Estimated by a model fitted to DFT

* Ta(110) on Ga2O3(010) (β-gallia structure): ML-estimated r2SCAN+rVV10 (remark: this method failed a lab check: a work of adhesion's change between two substrates) W$_{sep}$ 3.5 J/m²
* BaNb$_4$O$_6$ (001) [P4/mmm]/ScAl$_3$ (111) [Pm-3m] interface: ML-estimated r2SCAN+rVV10 W$_{sep}$ 1.4 J/m²